Values estimated by a neural network for known or invented materials (not simulated directly)

* manganese tin tungsten oxide (MnSnWO6) in #163: ML-r²SCAN+U normalized volume derivative of the magnetic moment, (V/M)(dM/dV) 0.07
* Ni3Fe8TeO18 in #7: ML-r²SCAN+U normalized volume derivative of the magnetic moment, (V/M)(dM/dV) 0.14
* ThCo2 intermetallic in #194: ML-r²SCAN normalized volume derivative of the magnetic moment, (V/M)(dM/dV) 3.16
* DyNi4Au intermetallic in #216: ML-r²SCAN (remark: 4f moments left out) normalized volume derivative of the magnetic moment, (V/M)(dM/dV) 1.94
* NaFe(SCN)4 in #113: ML-r²SCAN normalized volume derivative of the magnetic moment, (V/M)(dM/dV) 0.03
* NH5FeAs3O10 in C2/c: ML-r²SCAN+U normalized volume derivative of the magnetic moment, (V/M)(dM/dV) -0.02
* Hf2VGa in Fm-3m: ML-r²SCAN normalized volume derivative of the magnetic moment, (V/M)(dM/dV) 1.04
* Pt2CrGa intermetallic in #225: ML-r²SCAN normalized volume derivative of the magnetic moment, (V/M)(dM/dV) 0.42
* Ba2CuCdO2Te2 in #156: ML-r²SCAN normalized volume derivative of the magnetic moment, (V/M)(dM/dV) 0.39
* rhenium oxide (Re3O5) in #9: ML-r²SCAN normalized volume derivative of the magnetic moment, (V/M)(dM/dV) 1.92
* NiAg2Ir2 intermetallic in #71: ML-r²SCAN normalized volume derivative of the magnetic moment, (V/M)(dM/dV) 4.71
* KVCl2F2 in #65: ML-r²SCAN+U normalized volume derivative of the magnetic moment, (V/M)(dM/dV) 0.06
* Co2NiSn2 in Pmma: ML-r²SCAN normalized volume derivative of the magnetic moment, (V/M)(dM/dV) 3.04
* YZnCu4B6P17 in #2: ML-r²SCAN normalized volume derivative of the magnetic moment, (V/M)(dM/dV) 1.00
* MgCrInS4 in Pnma: ML-r²SCAN+U normalized volume derivative of the magnetic moment, (V/M)(dM/dV) 0.31
* CrNi3Zn2 intermetallic in #65: ML-r²SCAN normalized volume derivative of the magnetic moment, (V/M)(dM/dV) 1.12